Values estimated by a neural network:

According to ML-DFT-r2SCAN, Mg2TeO5 [Pm-3m] (at 300 K) has a lattice thermal conductivity at a crystallite size of 100 nm of 5.6 W/(m·K).